Estimated by a model fitted to DFT

Fm-3m YH2(111) on P6/mmm YbSi2(10-11)
functional: surrogate r2SCAN+rVV10
separation work: 1.41 J/m^2

Sr2B2O5(101)/SnNb2O6(100) junction
functional: surrogate r2SCAN+rVV10
separation work: 0.62 J/m^2

I41/amd SrCu2O2(100) on C2/c Nb2O5(100)
functional: surrogate r2SCAN+rVV10
separation work: 1.56 J/m^2

WC(11-20)/NdB6(111) junction
functional: surrogate r2SCAN+rVV10
separation work: 3.4 J/m^2

Cs2S3(010)/SrBi2Ta2O9(100) junction
functional: surrogate r2SCAN+rVV10
separation work: 0.52 J/m^2

Pm-3m FeNi3(100) on Pm-3m RbCaF3(100)
functional: surrogate r2SCAN+rVV10
remark: this method failed a lab check: work of separation
separation work: 0.64 J/m^2

I4/mmm Sr2TiO4(001) on Pm-3m SrZrO3(110)
functional: surrogate r2SCAN+rVV10
separation work: 0.97 J/m^2

HfN(100)/TaMoN(001) junction
functional: surrogate r2SCAN+rVV10
separation work: 3.37 J/m^2